Values estimated by a neural network for real and hypothetical materials (not first-principles results).

When W₃BC₂ (P3̄m1) is calculated with ML-DFT-r2SCAN, the plasma frequency ω_p is 5.24 eV.